At the ML-r2SCAN level, Ca3LaFe2Ge4Ir2 (R3) shows a reflectivity at 633 nm of 49.0 %.
At the ML-r2SCAN level, K3InS3 (P21/c) shows an average sound speed v_avg of 2.01 km s⁻¹.